# A fitted model's guesses for materials that may not exist

ML-r²SCAN+rVV10 run on Ba2Al3Ge [Pmm2], (211) surface finished: surface energy σ = 0.9 J/m²
ML-r²SCAN+rVV10 with HSE06 band edges run on Be3 N4 W1 [P63mc, #186], gallium interstitial, in the growth limit that most favours this defect (remark: further charges may be stable) finished: defect formation energy E^f for a mid-gap Fermi level = 4.8 eV
ML-DFT (r2SCAN) run on Rb(HF)(H2PO4) [Pna21] (remark: without LO-TO splitting) finished: highest optical phonon frequency at Γ = 3005 cm-1
an ML model of a dielectric-dependent hybrid + spin-orbit coupling run on junction between PbHfO3 and La0.5Bi0.5YO3, pseudomorphic on BaHf0.25Sn0.75O3(001) (remark: this method failed a lab check) finished: electron barrier from PbHfO3 into La0.5Bi0.5YO3 = 0.8 eV
ML-DFT (r2SCAN) run on Al2 Os3 Sr1 [P6/mmm, #191] finished: rigidity modulus = 66 GPa
ML-HSE06 + spin-orbit coupling run on junction between InAs0.5P0.5 and In0.0625Al0.9375As0.0625P0.9375, pseudomorphic on InP(001) (remark: this method failed a lab check) finished: electron barrier from InAs0.5P0.5 into In0.0625Al0.9375As0.0625P0.9375 = 0.3 eV
ML-r²SCAN with HSE06's shift run on amorphous Sb48As29Se23 (remark: a learned potential made the glass; this method failed a lab check) finished: estimated optical band gap E_g from the Tauc plot = 0.4 eV
ML-r²SCAN+rVV10 with HSE06 band edges run on rhombohedral Al2O3 (01-12) grown on LiC (101), lattice match 2 finished: hole barrier from Al2O3 into LiC = -0.7 eV